Rough figures, taken from calculations and perturbed at random

{"compound": "corundum Al2O3", "space_group": "No. 167", "system": "interstitial Pt diffusion, q = 0", "method": "approximate r²SCAN", "remark": "r2SCAN's barrier changed by +0.32 eV from the smaller supercell to the larger, so it may not be converged in the cell's size", "3D migration energy barrier E_m [eV]": 1.06}
{"compound": "monoclinic HfO2", "system": "Al_Hf-Ca_Hf complex", "method": "approximate HSE", "remark": "the host may rearrange around Al_Hf–Ca_Hf(0); the host may rearrange around Al_Hf–Ca_Hf(-1)", "(0/−1) level relative to the valence band maximum [eV]": 0.69}
{"compound": "Si", "system": "In_Si-Sn_Si complex", "method": "approximate HSE", "complex binding energy (positive if bound) for Fermi level at the valence band maximum [eV]": -0.02}
{"compound": "3C-SiC", "space_group": "No. 216", "system": "Al_Si-C_Si complex", "method": "approximate HSE", "complex binding energy (positive if bound) for Fermi level in the middle of the gap [eV]": -0.22}
{"compound": "alpha-quartz SiO2", "space_group": "No. 154", "system": "Ge_Si-V_Si complex", "method": "approximate HSE", "remark": "a lower state of Ge_Si–v_Si(+1) may be missing; Ge_Si–v_Si can rearrange into a lower defect", "(+1/0) level relative to the valence band maximum [eV]": 1.73}
{"compound": "monoclinic ZrO2", "space_group": "No. 14", "system": "Nb_Zr-V_O complex", "method": "approximate HSE", "complex binding energy (positive if bound) for Nb_Zr′ + V_O′ + e⁻ -> (Nb_Zr-V_O)′′′ [eV]": 0.2}
{"compound": "InGaZnO4", "space_group": "No. 10", "system": "Al_Ga-O_i complex, chemically ordered alloy", "method": "approximate HSE", "complex binding energy (positive if bound) for neutral pair from neutral constituents [eV]": 0.2}
{"compound": "beta-Ga2O3", "space_group": "No. 12", "system": "Si_Ga-Ti_Ga complex", "method": "approximate HSE", "(+2/+1) level relative to the valence band maximum [eV]": 3.22}